Properties predicted by machine learning (not simulated directly).

Compound	Space group	System	Theory	Remark	Result
SrScSi4N7	P6_3mc	-	ML-r2SCAN and HSE06	-	static dielectric constant 13.1
CaAl2O4	Fd-3m	-	ML-r2SCAN+rVV10	-	electron effective mass 0.41 electron masses
Na2HgO2(001) [I4/mmm]/SrMg2Bi2(0001) [P-3m1] heterojunction	-	-	ML-r2SCAN+rVV10 with HSE06 band edges	-	valence offset (film less substrate) -2.69 eV
SrAg2GeS4	P2/c	-	ML-r2SCAN+rVV10	-	shear modulus 17.2 GPa
Pd10Tl3Sb3	P-62m	-	ML-r2SCAN+rVV10	-	bulk modulus 125 GPa
RbKTl2Te2	P-3m1	-	ML-r2SCAN+rVV10	-	electron effective mass 0.40 electron masses
Mg5Be7As8	P4/nbm	-	ML-r2SCAN+rVV10	-	shear modulus 43.9 GPa
amorphous Si47P34Zr19 oxide	-	-	ML-r2SCAN+rVV10	a learned potential made the glass	density 2.81 g/cm³
InSb0.1875As0.8125/AlAs heterostructure grown on InAs(110)	-	-	ML-HSE06 + spin-orbit coupling	this method failed a lab check	electron barrier from the first layer into the second 0.72 eV
non-crystalline Zr0.88Pb0.12O1.88	-	-	ML-r2SCAN+rVV10	a learned potential made the glass	density 5.88 g/cm³
SrCrO4	Pbcn	-	ML-r2SCAN+rVV10, averaged at 300 K	-	mean hole mass 4.3 mₑ
Hf2Bi2N	P-3m1	point defect V(Hf)⁰, under hafnium-rich conditions	ML-r2SCAN meta-GGA	-	formation energy 3.02 eV
ZrSi2	Fm-3m	(111) surface	ML-r2SCAN meta-GGA	-	surface energy 1.05 J/m²
Si53Cr	F-43m	-	ML-HSE06 hybrid DFT	-	estimated band gap 0.75 eV
non-crystalline WO3-BaO-ZrO2 (27 mol% BaO and 7 mol% ZrO2, balance WO3)	-	-	ML-r2SCAN meta-GGA	a learned potential made the glass	static dielectric constant 10.8
Mn2Sn	P6_3/mmc	-	ML-r2SCAN+D4	-	shear modulus 35.5 GPa